Estimates for ideal, clean interfaces

orthorhombic AlO$_2$H (100) on a cubic GeTe (110) substrate by estimated r2SCAN+rVV10 -> work of separation per unit area 0.4 J m-2